Task: estimate the ML-r²SCAN result for CoSc2Te (P4/mmm, #123).
Answer: cell volume per atom 20.3 Å³/atom

Q: What does ML-r²SCAN give for Ir6WV (P-6m2, #187)?
A: The cell volume per atom is 14.1 Å³/atom.

Q: What does ML-r²SCAN give for ZrNa2As2 (Ibam, #72)?
A: The cell volume per atom is 28.0 Å³/atom.

Task: estimate the ML-r²SCAN result for CdCu2Ge3S8 (P-4, #81).
Answer: cell volume per atom 21.3 Å³/atom